Surrogate-model predictions

Calculations on the B_Hf–Y_Hf pair in monoclinic hafnium oxide (space group P21/c) with surrogate HSE06 (remark: shallow levels aren't counted) yield a transition level above valence band (+1/0) of 0.51 eV.
Calculations on Si on Mo's site next to Ta on Mo's site in 2H-MoS2 (space group P63/mmc) with surrogate HSE06 (remark: shallow levels aren't counted) yield a transition level above valence band (-2/-3) of 1.26 eV.
Calculations on the C_N–Ga_B pair in h-boron nitride with surrogate HSE06 (remark: shallow levels aren't counted) yield a transition level above valence band (0/-1) of 2.24 eV.
Calculations on a vacancy of N next to a vacancy of N in wurtzite GaN (space group P63mc) with surrogate HSE06 (remark: shallow levels aren't counted) yield a transition level above valence band (+4/+2) of 0.1 eV.
Calculations on the In_Zr–Sn_Zr pair in m-zirconia with surrogate HSE06 (remark: shallow levels aren't counted) yield a transition level above valence band (-1/-3) of 4.33 eV.
With ML-predicted HSE06, we obtain for the Ba_Ga–Li_Ga pair in beta-gallium oxide (remark: shallow levels aren't counted) a transition level above valence band (+1/0) of 1.05 eV.
Calculations on As on S's site next to Si on S's site in zinc-blende ZnS (space group F-43m) with ML-HSE06 (remark: shallow levels aren't counted) yield a transition level above valence band (0/-1) of 1.2 eV.
Calculations on the C_i–Cu_i pair in Si (silicon) with estimated HSE06 (remark: shallow levels aren't counted) yield a transition level above valence band (0/-1) of 0.8 eV.